These calculated values have been blurred a little, so none is exact

approximate HSE06 run on HfO2 in Pca21, Al on Hf's site next to La on Hf's site (remark: the host may rearrange around Al_Hf–La_Hf(+1); the host may rearrange around Al_Hf–La_Hf(0)) finished: charge-state transition level (+/0) referenced to the VBM = 0.75 eV
approximate HSE06 run on theta-aluminium oxide in #12, F_O–Mg_Al center finished: E_bind (energy cost of separating the pair) for EF at the CBM = 0.31 eV
approximate HSE06 run on diamond cubic Si in Fd-3m, B on Si's site next to P on Si's site finished: E_bind (energy cost of separating the pair) for EF at the CBM = 0.38 eV